Estimates for ideal, clean interfaces

At the ML-estimated r2SCAN+rVV10 level, cesium peroxide (011) [Immm] on top of GeAsSe(001) [Pnna] shows an interface separation energy of 0.27 J m-2.